* SnS2 monolayer/MoSi2(110): ML-r2SCAN+rVV10 with HSE06 band edges (remark: this method failed a lab check) Schottky barrier height for electrons 0.32 eV
* Sb2S in P-3m1: ML-r2SCAN+rVV10 modulus of elasticity in shear 21.8 GPa
* Mg2CaGeTe4 in P2/m: ML-r2SCAN+rVV10 (remark: without LO-TO splitting) maximum zone-center phonon frequency (no LO-TO splitting) 245 cm⁻¹
* Ta52Zn48 amorphous alloy: ML-r2SCAN with HSE06's shift (remark: a learned potential made the glass; this method failed a lab check) predicted Tauc-plot optical bandgap 2.68 eV
* indium oxyfluoride (InOF) in P-3, (11-20) surface plane, from the bulk band edges: ML-DFT-HSE06 ionization potential 8.02 eV
* CdAl3GeN5 in Pc: ML-DFT-HSE06 predicted band gap Eg 3.77 eV
* MgAl8Ni7O28 in R-3m, point defect Mn(Ni): ML-DFT-HSE06 (remark: further charges may be stable) (0/−) thermodynamic transition level above the valence band edge 2.12 eV
* Fm-3m ScB12(111) on Pm-3m SrTiO3(100): ML-r2SCAN+rVV10 (remark: this method failed a lab check) ideal work of separation (W_sep) 2.27 J m⁻²
* Co2TaGa in Fm-3m, (111) surface: ML-DFT-r2SCAN γ_surf 2.80 J m⁻²
* Al0.625In0.375As/Al0.9375Ga0.0625As0.5625P0.4375 heterojunction, (110) orientation, at the in-plane lattice constant of AlAs0.8125P0.1875: ML-HSE06 + spin-orbit coupling (remark: this method failed a lab check) CBO (Al0.9375Ga0.0625As0.5625P0.4375 relative to Al0.625In0.375As) -0.01 eV
* Hf(0001) on C(001) (diamond structure): ML-r2SCAN+rVV10 with HSE06 band edges Schottky barrier height for electrons 4.09 eV
* FeAl3O6 in R-3, point defect O(i): ML-DFT-HSE06 (remark: further charges may be stable) (+/0) thermodynamic transition level above the valence band edge 1.04 eV